Neural-network predictions for materials that may not exist (not calculations):

We ran ML-r²SCAN+U on iron aluminum vanadium oxide (FeAl4VO8) (Pmn2_1) and found that its hole density of states mass is 16.5 m_e.

We ran ML-r²SCAN on Mg8Al18Fe3Pt6 intermetallic (R-3m) and found that its reflectance (dip in reflectance) is 51.9 %.

When NiBe7Si8As16 (I-4) is calculated with ML-r²SCAN, the magnetisation is 0.009 T.

When Mg2PtS3 (Cmc21) is calculated with ML-r²SCAN, the hole Frohlich coupling is 1.62.

We ran ML-r²SCAN+rVV10 on silver zinc gallium selenide (AgZnGaSe3) (Cm) and found that its Debye temperature of the mean phonon frequency is 277 K.

When KHICl (Pm) is calculated with ML-r²SCAN+rVV10 shifted to the HSE06 gap, the onset of direct absorption at 10 per μm is 5.85 eV.

When Fe9IrGe2 (I4/mmm) is calculated with ML-r²SCAN, the Debye temperature is 352 K.

When Sr2In2Pt intermetallic (Immm) is calculated with ML-r²SCAN, the wavelength (dip in reflectance) is 467 nm.

We ran ML-r²SCAN on rhodium niobium chromium telluride (RhNb2CrTe8) (P-3m1) and found that its lead of parallel spins over the best other order is -4 meV per magnetic atom.

When Fe4CoAl3 intermetallic (P4/mmm) is calculated with ML-r²SCAN, the permittivity at 633 nm (ε2) is 18.1.

We ran ML-r²SCAN on Ti3Ag8Pt4Rh2 intermetallic (P-62m) and found that its reflectance (633 nm) is 59.1 %.

When Sc9Mn3In9Ni25Ge15 (P-62m) is calculated with ML-r²SCAN, the cohesive energy is 4.44 eV/atom.

When MgMnV(PO4)2Br2 (P-1) (T = 300 K) is calculated with ML-r²SCAN+U, the median lifetime (heat carriers) is 4.2 ps.

We ran ML-r²SCAN on Hf4Sc4TlRh4 (P1) and found that its density is 9.8 g/cm³.

When yttrium hafnium copper telluride (Y5Hf2Cu2Te2) (P-3m1) is calculated with ML-r²SCAN, the states at Fermi level with spin-orbit coupling is 0.72 per eV per atom.

We ran ML-r²SCAN+rVV10 on Mg5Bi2 intermetallic (Fddd) and found that its colour CIELAB (L*) is 83.7.